calcium zirconium trioxide (space group Pnma), Fe_Zr, in the growth that favours it most
functional: ML-r²SCAN with HSE06 band edges
remark: further charges may be stable
defect formation energy at mid-gap: 0.33 eV

Y3Zr/a-HfSiO4 interface
functional: ML-r²SCAN
remark: a learned potential made the glass
unrelaxed interfacial separation energy per unit area: 3.27 J/m2

ordered BaZn7Si3.5Ge0.5As16 (space group Pnma)
functional: ML-HSE
estimated band-gap energy: 1.01 eV

LaAu3Sn (space group Cmcm)
functional: ML-r²SCAN
estimated band-gap energy: 0.00 eV

MgTaNbCoIr2P3 (space group Cc)
functional: ML-r²SCAN
shear modulus G: 93 GPa

Zn6SbIO12 (space group R-3)
functional: ML-r²SCAN+rVV10
ΔH_f: -1.36 eV atom⁻¹

CaYCoSn2C(201) slab (space group Pnma)
functional: ML-r²SCAN
work function Φ: 3.63 eV

La2Sc3Ge4(10-2) slab (space group P21/c)
functional: an ML model of the study of adsorption in HSE06+D4 (starting from r²SCAN's structures)
NH3 adsorption energy (HSE06+D4): -1.22 eV